Surrogate-model predictions

| formula | method | work of separation [J/m^2] |
|---|---|---|
| ScPt(111) (Pm-3m) deposited on Y2C(0001) (R-3m) | estimated r2SCAN+rVV10 | 2.67 |